Predictions of a model fitted to DFT for known or invented materials (not calculations):

ML-r2SCAN+rVV10 predicts that Ba$_{5}$MgS$_{6}$ [C2/m] (at 300 kelvin) has a median v$_{g}$ of heat-carrying phonons of 2.25 km/s.
ML-r2SCAN gives TaRuAs [F-43m] (at 300 K) a median v$_{g}$ of heat-carrying phonons of 2.59 km/s.